Estimates from a network trained on simulations for possibly hypothetical materials.

We ran ML-DFT-r2SCAN on BeLu6Se5 (C2/m, monoclinic) and found that its E_f is -1.59 eV per atom.

When SrSbO2F (P21/m, monoclinic) is calculated with ML-PBE0, the E_f is -2.50 eV per atom.

When ReU3LiSr2N10 (P1, triclinic) is calculated with ML-DFT-r2SCAN, the E_f is -1.17 eV per atom.

We ran ML-DFT-r2SCAN on Pt14Sn2Ga5In12Mg7 (P4/mmm, tetragonal) and found that its E_f is -0.62 eV per atom.